Learned estimates of DFT results:

| Formula | Symmetry | Case | Theory | Surface energy [J/m²] |
|---|---|---|---|---|
| LiBe2BO4 | Pmn21 | (230) surface | ML-r2SCAN+rVV10 | 1.29 |